Machine-learning estimates, not calculations

When MgSb<sub>2</sub>O<sub>6</sub>(001) covered by InBi(001) is calculated with ML-predicted r²SCAN+rVV10 (remark: this method failed a lab check: work of separation), the separation work is 1.3 J/m^2.
When ZrGeO<sub>4</sub>(001) covered by AlF<sub>3</sub>(01-12) is calculated with ML-predicted r²SCAN+rVV10, the separation work is 1.4 J/m^2.
We ran ML-predicted r²SCAN+rVV10 on PbZrO<sub>3</sub>(001) covered by hexagonal CuAlO<sub>2</sub>(10-10) and found that its separation work is 1.1 J/m^2.
When CuZn(110) deposited on TaN-ended ε-Fe2N-type Ta<sub>2</sub>N(−12−11) is calculated with ML-predicted r²SCAN+rVV10 (remark: this method has passed no lab check, and failed one on pairs that react), the ideal work of separation (W<sub>sep</sub>) is 3.1 J/m^2.
We ran ML-predicted r²SCAN+rVV10 on PdCu<sub>3</sub>(100) covered by Au(100) and found that its separation work is 3.2 J/m^2.
We ran ML-predicted r²SCAN+rVV10 on SrS(100) covered by Sr<sub>2</sub>Nb<sub>5</sub>O<sub>9</sub>(001) (remark: this method failed a lab check: work of separation) and found that its separation work is 1.8 J/m^2.
When CoSi<sub>2</sub>(110) covered by LiPb(01-12) is calculated with ML-predicted r²SCAN+rVV10, the separation work is 1.6 J/m^2.
We ran ML-predicted r²SCAN+rVV10 on SrMg<sub>2</sub>N<sub>2</sub>(0001) covered by IrO<sub>2</sub>(100) (remark: this method failed a lab check: work of separation) and found that its separation work is 2.1 J/m^2.
When LuVO<sub>4</sub>(110) covered by Ta(110) is calculated with ML-predicted r²SCAN+rVV10 (remark: this method failed a lab check: work of separation), the separation work is 2.1 J/m^2.
We ran ML-predicted r²SCAN+rVV10 on Se (10-10) on LiCoO2 (0001) and found that its separation work is 0.6 J/m^2.
When KAuO<sub>2</sub>(001) covered by Pt<sub>2</sub>Ge<sub>3</sub>(100) is calculated with ML-predicted r²SCAN+rVV10 (remark: this method failed a lab check: work of separation), the separation work is 0.4 J/m^2.
When In(110) covered by cubic La(111) is calculated with ML-predicted r²SCAN+rVV10, the separation work is 2 J/m^2.